Machine-learning estimates, not calculations

Within ML-estimated r2SCAN+rVV10, the rhombohedral BaSnF6(10-10)/monoclinic BiVO4(010) interface is found to have an interfacial work of separation of 0.51 J m-2.
Within ML-estimated r2SCAN+rVV10, the rhombohedral B6As(01-12)/hexagonal GaS(0001) interface is found to have an interfacial work of separation of 0.95 J m-2.
Pm-3m NbO(100) on I4/mcm Hf2Si(001) was studied in ML-estimated r2SCAN+rVV10, where its interfacial work of separation equals 4.15 J m-2.
Within ML-estimated r2SCAN+rVV10, I4/mcm CoSn2(110) on P63mc CdBr2(0001) [4H polytype] (remark: this method failed a lab check: work of separation) is found to have an interfacial work of separation of 0.27 J m-2.
P63/mmc Sr(10-10) on Imm2 Cu2GeTe3(101) was studied in ML-estimated r2SCAN+rVV10, where its interfacial work of separation equals 1.53 J m-2.
Cr(110) on top of HfSi(210) was studied in ML-estimated r2SCAN+rVV10 (remark: this method has passed no lab check, and failed one on pairs that react), where its interfacial work of separation equals 3.67 J m-2.
Within ML-estimated r2SCAN+rVV10, the monoclinic BiO2(111)/trigonal HfSe2(0001) interface is found to have an interfacial work of separation of 0.29 J m-2.
Within ML-estimated r2SCAN+rVV10, Fd-3m HfW2(111) on P6/mmm ScB2(0001) is found to have an interfacial work of separation of 8.34 J m-2.
the chalcopyrite CuInTe2(103)/rhombohedral MoS2(0001) interface was studied in ML-estimated r2SCAN+rVV10, where its interfacial work of separation equals 0.18 J m-2.
P63/mmc TiSe(10-10) on P-31c Ti6O(10-10) was studied in ML-estimated r2SCAN+rVV10, where its interfacial work of separation equals 2.69 J m-2.
Within ML-estimated r2SCAN+rVV10, Ni(111) on SiO2(110) (rutile structure) (remark: this method failed a lab check: a work of adhesion's change between two substrates) is found to have an interfacial work of separation of 1.18 J m-2.
the CsCl-type HoHg(110)/kesterite Cu2ZnSnS4(100) interface was studied in ML-estimated r2SCAN+rVV10 (remark: this method failed a lab check: work of separation), where its interfacial work of separation equals 2.27 J m-2.